Neural-network predictions for materials that may not exist

CaMgCoF6 (P-31c, trigonal) by ML-r²SCAN+U => electron mass (in the ab plane) 47 m_e
MgCoTeO6 (P312, trigonal) by ML-r²SCAN+U => electron mass (in the ab plane) 5.6 m_e
CuAsCl (R-3m, rhombohedral) by ML-r²SCAN+rVV10 => electron mass (in the ab plane) 0.224 m_e
Li2Mg3Ge2 (R3m, rhombohedral) by ML-DFT-r2SCAN => electron mass (in the ab plane) 0.286 m_e